ML-r2SCAN+U predicts that LaYWO₆ in No. 7 has a formation enthalpy of -3.3 eV atom⁻¹.

ML-DFT-r2SCAN gives MgNb₆AlNi₇Pd₈ in No. 1 a formation enthalpy of -0.3 eV atom⁻¹.

ML-DFT-r2SCAN gives Ag₂InAl₂ in No. 127 a formation enthalpy of 0.1 eV atom⁻¹.

ML-DFT-r2SCAN predicts that Ba₄Ga₂₁Pd₁₀Au₂ in No. 12 has a formation enthalpy of -0.6 eV atom⁻¹.